Output of a DFT surrogate (not calculations):

## V2Ni2AgNaO8 (P2_1/m)
ML-r²SCAN+rVV10 results
bulk modulus: 113 GPa